ScNb3(PO4)6 in R3 | ML-r2SCAN | largest shear d 2.5 pC/N
MnGe3I8 in R-3m | ML-r²SCAN+rVV10 | formation energy with spin-orbit coupling -0.4 eV/atom
I₄Sc in P-1 | ML-r²SCAN shifted to the HSE06 gap | direct absorption at 589 nm 0 per μm
C₄H₄BrN₂O₃Rb in P2₁/c, at 300 K | ML-r2SCAN | frequency below which heat is carried (90%) 143 cm-1